About these data: all values are estimated by a machine-learned model of the named method and are neither calculated nor measured. Some random noise has been added.

Entry for the defect in diamond cubic Si (Fd-3m) made by adding a single O interstitial to a vacancy with four C on neighbouring lattice sites (remark: all defects neutral): ML-DFT-HSE06 incremental interstitial binding energy = -0.3 eV.
For one Zn atom in an interstitial position at the SiGe(100) face beneath a layer of In (remark: an idealized interface), we find the ML-DFT-r2SCAN segregation energy (dopant energy at the best interface site minus that inside the semiconductor) to be about -2.3 eV.
According to ML-DFT-HSE06, the pairing energy (energy released on pairing) for neutral defects for the (C_Ga–Br_N) defect complex in wurtzite GaN (P6_3mc) equals 2.2 eV.
If ML-DFT-r2SCAN is used for P occupying one Si site at an interface site in the a-Zn0.7Zr0.3O1.3/Si(100) stack (remark: an idealized interface; a learned potential made the glass), the resulting solute segregation energy (energy with the dopant at its preferred interface site less that with it in the semiconductor) is -0.5 eV.
The ML-DFT-r2SCAN number for the interface segregation energy (lowest-energy interface site minus semiconductor bulk site) of the TiCu2Al/Si(111) heterointerface hosting a substitutional Sn atom (remark: an idealized interface) is -0.3 eV.
We report the ML-r2SCAN+rVV10 separation energy per unit area (after relaxation, impurity kept on the side that minimizes the energy) for an overlayer of Cr(110) on Ta2O5(111) (B-type pentoxide structure) with 2.0e14 atoms/cm² of B at the buried interface (remark: this method failed a lab check: a work of adhesion's change between two substrates) as about 1.7 J/m2.
